ML-r2SCAN+rVV10 with HSE06 band edges predicts that C2/m Ga2O3(100) on F-43m GaAs(100) has a band offset VBM(Ga2O3) − VBM(GaAs) of -3.6 eV.
an ML model of the study of a defect (r2SCAN, against HSE06's band edges) predicts that interstitial Bi in CaTiO3 (Pnma) (remark: further charges may be stable) has a defect formation enthalpy at mid-gap EF under the growth conditions most favourable to the defect of 3.7 eV.